compound  space group  theory  Im ε_inter at ħω = 1.25 eV
intermetallic Ag₂Zn₂Al  C2/m, No. 12  ML-r²SCAN  26.6
intermetallic RhAlNb₂  R3m, No. 160  ML-r²SCAN  39.5
lithium mercury tin phosphide (LiHgSn₂P₂)  P3̄m1, No. 164  ML-r2SCAN+rVV10  11.4
platinum iridium silicide (Pt₇Ir₂Si₃)  Cmmm, No. 65  ML-r²SCAN  32.7
intermetallic SmCd₄Ga₄  I4₁/acd, No. 142  ML-r²SCAN  53.7
Y2ZnAs4  I-4m2  ML-r²SCAN  8.6
magnesium scandium sulfide (MgScS₂)  R3̄m, No. 166  ML-r²SCAN  1.72
Zr5Al5CoCu  C2/m  ML-r²SCAN  29.0
intermetallic Th₂Sn  I4/mcm, No. 140  ML-r²SCAN  38.3
Te₃Pd₃Si₈  Fm3̄m, No. 225  ML-r²SCAN  20.9
intermetallic MgTi₂Al₃  P4/mmm, No. 123  ML-r²SCAN  30.7
Zr₃AsTe₃  P6₃/m, No. 176  ML-r²SCAN  15.5